Surrogate-model predictions

α-quartz SiO2 in P3221, substitutional rhenium impurity at the silicon site paired with the vanadium interstitial by surrogate DFT-HSE06 (remark: shallow levels aren't counted) => transition level above valence band (+2/+1) 2.8 eV
wurtzite GaN in P63mc, Lu on Ga's site next to interstitial Cr by ML-predicted DFT-HSE06 (remark: shallow levels aren't counted) => transition level above valence band (+3/+2) 0.57 eV